We used a machine-learned model to estimate what the named method would give for every value below; these are not calculations or measurements. Some random noise has been added.

Method: ML-hybrid DFT (HSE06); property: binding energy (positive if they attract) (between neutral defects); structure: a pair made of a bromine dopant on a fluorine site and an oxygen dopant on a fluorine site in Ca1 F2 (Fm-3m); value: about 0.5 eV.
The ML-DFT (r2SCAN) number for the interfacial dopant segregation energy of titanium at an interstitial site at the boundary between Si (110) and a film of Sc₂Pt (relaxed from COD 2106085) (remark: an idealized interface) is -1.35 eV.
The short answer is that the ML-hybrid DFT (HSE06) E$_{bind}$ (neutral pair from neutral constituents, energy released on pairing) for the silicon-carbon pair (Si$_{N}$–C$_{i}$) in h-BN is 5.0 eV.
Note on As on a lattice site next to interstitial Mn (As_Si–Mn_i) in elemental silicon: pair binding energy (energy cost of separating the pair) for neutral defects with ML-hybrid DFT (HSE06) is 0.3 eV.
In ML-DFT (r2SCAN), the dopant segregation energy (best interface site relative to the semiconductor interior, negative if the interface is preferred) associated with the Ti₂Pd₃/Si (001) interface with a single fluorine interstitial (remark: an idealized interface) is -1.5 eV.
The ML-hybrid DFT (HSE06) value of the binding energy E$_b$ for neutral defects (positive = bound) for the (Li$_\text{Ge}$ + Ru$_\text{Ge}$) complex in α-germanium is 1.24 eV.
The ML-hybrid DFT (HSE06) result for the interstitial-to-cluster binding energy of the F_i defect trapped by a dopant-vacancy complex of composition As2V in diamond-cubic Ge (remark: all defects neutral) is about 1.9 eV.
For a system consisting of the Tl (0001)/MgF₂ (101) (rutile type) interface with titanium impurities at 6.9e14 cm⁻² (remark: not checked against measurements), the ML-DFT (r2SCAN) work of adhesion (energy per area to part the interface into relaxed surfaces, leaving the impurity where the energy is lower) is about 0.5 J m-2.
This section concerns Cu at an interstitial site neighboring Re at a substitutional site in Si, whose binding energy (energy cost of separating the pair) for neutral pair from neutral constituents in ML-hybrid DFT (HSE06) is 1.63 eV.
According to ML-hybrid DFT (HSE06), the association energy (neutral pair from neutral constituents, positive means attraction) for a substitutional Ba impurity at the Ge site complexed with N in an interstitial position in zincblende SiGe (F-43m, ordered alloy) equals 2.60 eV.
Going by ML-hybrid DFT (HSE06), the binding energy (positive if they attract) (between neutral defects) for a substitutional phosphorus impurity next to zirconium at an interstitial site (P_C–Zr_i) in carbon (Fd-3m, cubic) should be 2.2 eV.
Result for a defect pair of a substitutional Cu impurity and a substitutional S impurity (CuGe–SGe) in Ge, ML-hybrid DFT (HSE06) level, binding energy (positive if they attract) (between neutral defects): 1.91 eV.
System: a film of Zn (0001) on HfSi (111) (FeB type) with 3.1 atoms of oxygen per square nanometre at the interface (remark: this method has passed no lab check, and failed one on pairs that react); functional: ML-r2SCAN+rVV10; work of separation after relaxation: 1.41 J m-2.
With ML-DFT (r2SCAN), the dopant segregation energy for a single fluorine interstitial at the buried interface of LaGe-covered Ge (110) (remark: an idealized interface) is -3.49 eV.
